Estimates only: a machine-learned model predicted what each named method would give, and no value below is a calculation or measurement. Some random noise has been added.

When the Au-Ti pair (Au_i–Ti_Sc) in cubic scandium oxide is treated with surrogate HSE06, the complex binding energy (> 0 is attractive) for neutral defects is about 2.97 eV.
For carbon substituting for oxygen adjacent to silicon substituting for zinc in zinc monoxide, the surrogate HSE06 pair binding energy (energy cost of separating the pair) for neutral pair from neutral constituents is about 2.81 eV.
The surrogate HSE06 value of the pair dissociation energy (energy needed to split the neutral pair into isolated neutral defects) for an adsorbed copper atom next to an added boron atom on top of the layer in 1L-WS₂ is about 1.3 eV.
For a system consisting of the antimony-on-Si substitution at the buried interface of amorphous Y₀.₈Ta₀.₂O₁.₇-covered SiGe₃(001) (remark: an idealized interface; a learned potential made the glass), the surrogate r2SCAN interfacial segregation energy (energy at the preferred interface site, taking the semiconductor interior as zero) is -0.7 eV.
Evaluating the complex binding energy (sum of the two neutral formation energies minus that of the neutral pair) for an extra aluminum atom on the monolayer as a nearest neighbour of an added gold atom on top of the layer in 1L-WSe₂ with surrogate HSE06 gives 2.6 eV.
Within the surrogate HSE06 approximation, the binding energy (positive if they attract) (between neutral defects) for Br on Si's site next to Ge on Si's site in diamond cubic Si (Fd-3m) takes the value 0.7 eV.
The value we adopt for the surrogate HSE06 pair stabilization energy (energy saved by combining two neutral defects into a neutral complex) of 1L-WSe₂ containing a single sulfur adatom and nitrogen at a site normally held by Se as nearest neighbours is 1.1 eV.
For reference, the surrogate r2SCAN dopant segregation energy (best interface site relative to the semiconductor interior, negative if the interface is preferred) for the chlorine interstitial at the plane of contact between Hf₂Au and Si(110) (remark: an idealized interface) is about -4.06 eV.
Estimated relaxed work of adhesion for a layer of RuAl(110) on a substrate of MoC(101̄0) with 2/3 ML of boron sandwiched between them (remark: this method has passed no lab check, and failed one on pairs that react) (surrogate r2SCAN+rVV10): 3.84 J m⁻².
The pairing energy (energy released on pairing) for neutral defects that surrogate HSE06 assigns to C replacing N neighboring a Ti interstitial defect (C_N–Ti_i) in zinc-blende BN is about 4.80 eV.
With exchange and correlation described by surrogate HSE06, the attachment energy (one extra neutral interstitial joining a neutral cluster, positive if bound) for a vacancy whose nearest neighbours include three Bi in diamond-cubic Ge (Fd-3m) after capturing the boron interstitial is 2.55 eV.
